Surrogate-model predictions

| Formula | Functional | Remark | Result |
|---|---|---|---|
| Ruddlesden-Popper Ba2ZrS4(001)/cubic SrF2(111) | ML-predicted r²SCAN+rVV10 | - | work of separation (WoS) 0.43 J/m2 |
| monoclinic Ta2Se3(10-1)/orthorhombic TiSi(210) | ML-predicted r²SCAN+rVV10 | - | work of separation (WoS) 0.73 J/m2 |
| P63/mmc NbSe2(0001) on Pna21 BiInO3(010) | ML-predicted r²SCAN+rVV10 | this method failed a lab check: work of separation | work of separation (WoS) 0.46 J/m2 |
| fcc Cu(100)/C15 YNi2(100) | ML-predicted r²SCAN+rVV10 | - | work of separation (WoS) 3.54 J/m2 |
| Pm-3m MgAg(110) on Fm-3m Rh(111) | ML-predicted r²SCAN+rVV10 | - | work of separation (WoS) 3.48 J/m2 |
| rock-salt TbTe(100)/orthorhombic Na2PtO2(011) | ML-predicted r²SCAN+rVV10 | this method failed a lab check: work of separation | work of separation (WoS) 0.53 J/m2 |
| AlB2-type YSi2(11-20)/cubic InP(111)B | ML-predicted r²SCAN+rVV10 | this method failed a lab check: work of separation | work of separation (WoS) 1.3 J/m2 |
| monoclinic Ni3Sn4(20-1)/rhombohedral SmSI(0001) | ML-predicted r²SCAN+rVV10 | this method failed a lab check: work of separation | work of separation (WoS) 0.38 J/m2 |
| I4/mcm Ta5Ge3(110) on I41/amd TiO2(101) | ML-predicted r²SCAN+rVV10 | this method failed a lab check: work of separation | work of separation (WoS) 2.33 J/m2 |
| I41/amd BaCu2O2(100) on C2/c Nb2O5(100) | ML-predicted r²SCAN+rVV10 | - | work of separation (WoS) 1.5 J/m2 |
| film of W(110) on MgTiO3(10−14) (ilmenite structure) | ML-predicted r²SCAN+rVV10 | this method failed a lab check: a work of adhesion's change between two substrates | interfacial cleavage energy 1.56 J/m2 |
| fcc Pt(111)/monoclinic PbTi3O7(001) | ML-predicted r²SCAN+rVV10 | this method failed a lab check: work of separation | work of separation (WoS) 1.28 J/m2 |
| L12 HfIr3(100)/orthorhombic Ru2Si(001) | ML-predicted r²SCAN+rVV10 | - | work of separation (WoS) 4.89 J/m2 |
| Fm-3m Ir(111) on Cmcm ScGe2(010) | ML-predicted r²SCAN+rVV10 | - | work of separation (WoS) 4 J/m2 |
| MAX-phase Ti2GaN(0001)/marcasite-type NiSb2(110) | ML-predicted r²SCAN+rVV10 | - | work of separation (WoS) 3.97 J/m2 |
| bcc Nb(110)/tetragonal Mo5Ge3(110) | ML-predicted r²SCAN+rVV10 | - | work of separation (WoS) 4.23 J/m2 |
| cubic V3Sb(110)/orthorhombic GeAsSe(001) | ML-predicted r²SCAN+rVV10 | this method failed a lab check: work of separation | work of separation (WoS) 3.52 J/m2 |
| hexagonal TiB2(0001)/cubic PrB6(111) | ML-predicted r²SCAN+rVV10 | - | work of separation (WoS) 4.26 J/m2 |
| P6/mmm YSi2(10-10) on Fddd TiGe2(111) | ML-predicted r²SCAN+rVV10 | - | work of separation (WoS) 1.76 J/m2 |
| rhombohedral Bi2Te2S(0001)/tetragonal HfO2(101) | ML-predicted r²SCAN+rVV10 | - | work of separation (WoS) 0.32 J/m2 |
| Pnma LaGaO3(001) on Pmmm KAuO2(001) | ML-predicted r²SCAN+rVV10 | - | work of separation (WoS) 0.33 J/m2 |
| trigonal Co2AlSi2(11-20)/hexagonal Ru7B3(11-20) | ML-predicted r²SCAN+rVV10 | - | work of separation (WoS) 4.55 J/m2 |
| Nb(110) on W2C(111) (ζ-Fe2N structure) | ML-predicted r²SCAN+rVV10 | this method has passed no lab check, and failed one on pairs that react | interfacial cleavage energy 4.32 J/m2 |
| fcc Cu(111)/cubic antiperovskite Ca3PN(110) | ML-predicted r²SCAN+rVV10 | this method failed a lab check: work of separation | work of separation (WoS) 1.12 J/m2 |
| cubic NaCl(100)/tetragonal WO3(001) | ML-predicted r²SCAN+rVV10 | - | work of separation (WoS) 0.23 J/m2 |
| trigonal MgAl2C2(0001)/tetragonal Bi2O2Te(101) | ML-predicted r²SCAN+rVV10 | - | work of separation (WoS) 0.92 J/m2 |
| hexagonal Zr5Al3C(0001)/hexagonal PbI2(0001) | ML-predicted r²SCAN+rVV10 | this method failed a lab check: work of separation | work of separation (WoS) 1.41 J/m2 |
| trirutile MgSb2O6(001)/rhombohedral BaSnF6(10-10) | ML-predicted r²SCAN+rVV10 | - | work of separation (WoS) 0.66 J/m2 |
| cubic ScNiSb(110)/cubic C(111) | ML-predicted r²SCAN+rVV10 | - | work of separation (WoS) 3.68 J/m2 |
| fcc Pt(111)/fcc Cu(110) | ML-predicted r²SCAN+rVV10 | - | work of separation (WoS) 4.04 J/m2 |
| orthorhombic NiSi(001)/cubic Ni3Ge(110) | ML-predicted r²SCAN+rVV10 | - | work of separation (WoS) 4.27 J/m2 |
| perovskite GdGaO3(100)/rhombohedral InF3(10-14) | ML-predicted r²SCAN+rVV10 | - | work of separation (WoS) 2.82 J/m2 |